Learned estimates of DFT results for real and hypothetical materials (not calculations).

Tl3OBr (space group P63/mmc); ML-r2SCAN+rVV10 shifted to the HSE06 gap; predicted excess of the optical onset over the energy gap: 0.107 eV
Au2MnZrS4 (space group I-42m); ML-r2SCAN shifted to the HSE06 gap; predicted excess of the optical onset over the energy gap: 0.157 eV
CeBrF2 (space group Cmcm); ML-r2SCAN+U shifted to the HSE06 gap; predicted excess of the optical onset over the energy gap: 0.172 eV
Cs2BeBr3Cl (space group Immm); ML-r2SCAN+rVV10 shifted to the HSE06 gap; predicted excess of the optical onset over the energy gap: 0.223 eV
Rb2VCl3F (space group Immm); ML-r2SCAN+U shifted to the HSE06 gap; predicted excess of the optical onset over the energy gap: 1.000 eV
CeNp2Tl2In2GaCl12 (space group R3m); ML-r2SCAN+rVV10 shifted to the HSE06 gap; predicted excess of the optical onset over the energy gap: 0.386 eV
ZrCu2Si3WO12 (space group P42nm); ML-r2SCAN+U shifted to the HSE06 gap; predicted excess of the optical onset over the energy gap: 0.071 eV
LiSr3Mg3(BO3)3F4 (space group R3m); ML-r2SCAN shifted to the HSE06 gap; predicted excess of the optical onset over the energy gap: 1.003 eV
Ca2Al(PO4)3 (space group C2/c); ML-r2SCAN+U shifted to the HSE06 gap; predicted excess of the optical onset over the energy gap: 0.205 eV
CrHfO2Br3 (space group P-1); ML-r2SCAN+rVV10 shifted to the HSE06 gap; predicted excess of the optical onset over the energy gap: 0.210 eV
Mg5Be3Cd2Te10 (space group P-4m2); ML-r2SCAN+rVV10 shifted to the HSE06 gap; predicted excess of the optical onset over the energy gap: 0.272 eV
C14H12Br2Te2 (space group C2/c); ML-r2SCAN+rVV10 shifted to the HSE06 gap; predicted excess of the optical onset over the energy gap: 0.087 eV
YSm2TaO7 (space group Imma); ML-r2SCAN shifted to the HSE06 gap+SOC (remark: 4f levels left out); predicted excess of the optical onset over the energy gap: 0.404 eV
HfOSe (space group P4/nmm); ML-r2SCAN shifted to the HSE06 gap; predicted excess of the optical onset over the energy gap: 0.624 eV
Ge8Sb7PSe20 (space group P2/c); ML-r2SCAN+rVV10 shifted to the HSE06 gap; predicted excess of the optical onset over the energy gap: 0.301 eV
Na2MnBr2Cl2 (space group Cmmm); ML-r2SCAN+U+rVV10 shifted to the HSE06 gap; predicted excess of the optical onset over the energy gap: 0.426 eV
Bi3InSe6 (space group Cmc21); ML-r2SCAN shifted to the HSE06 gap+SOC; predicted excess of the optical onset over the energy gap: 0.121 eV
K2PdBr2F4 (space group Cc); ML-r2SCAN shifted to the HSE06 gap; predicted excess of the optical onset over the energy gap: 0.315 eV
BaK2Nb2O7 (space group P-1); ML-r2SCAN shifted to the HSE06 gap; predicted excess of the optical onset over the energy gap: 0.738 eV
SiGeIrOsSe2 (space group P21); ML-r2SCAN shifted to the HSE06 gap; predicted excess of the optical onset over the energy gap: 0.221 eV
Ge12H8O3 (space group P-1); ML-r2SCAN+rVV10 shifted to the HSE06 gap; predicted excess of the optical onset over the energy gap: 0.177 eV
Sc2SeSI2 (space group Pmm2); ML-r2SCAN+rVV10 shifted to the HSE06 gap; predicted excess of the optical onset over the energy gap: 0.384 eV
C4H3BrN2O (space group P21/c); ML-r2SCAN+rVV10 shifted to the HSE06 gap; predicted excess of the optical onset over the energy gap: 0.076 eV
LiAgHfSe3 (space group Cmcm); ML-r2SCAN shifted to the HSE06 gap; predicted excess of the optical onset over the energy gap: 0.164 eV